Machine-learning estimates, not calculations

HfZrO4 [Pc], phosphorus in place of one oxygen atom paired with scandium substituting for hafnium, an ordered alloy by ML-predicted HSE06 (remark: shallow levels aren't counted) => 0/-2 ionization level above the VBM 2.94 eV
β-Ga2O3 [C2/m], 1NN complex of Be occupying one Ga site with Mo at a site normally held by Ga by estimated HSE06 (remark: shallow levels aren't counted) => 0/-1 level relative to the VBM 3.6 eV